formula & symmetry & theory & formation energy [eV per atom] \\
\hline
Pr$_4$FeB$_{12}$ & Im$\bar{3}$m & ML-r2SCAN meta-GGA & -0.38 \\